Estimated by a model fitted to DFT

monoclinic HfO2, Ba_Hf-Na_i complex
functional: ML-predicted HSE06
binding energy (positive if they attract) (Fermi level at the host's own trapped hole's level): -0.24 eV